ML estimates for possibly hypothetical materials (not simulated directly):

compound	space group	functional	K [GPa]
Sc₂Ti₇Al₉Pd₂	No. 12	ML-r2SCAN meta-GGA	113